Properties predicted by machine learning for real and hypothetical materials:

* Ti2SbTe4 (C2/m), (100) surface: ML-r2SCAN+rVV10 specific surface energy 0.27 J/m^2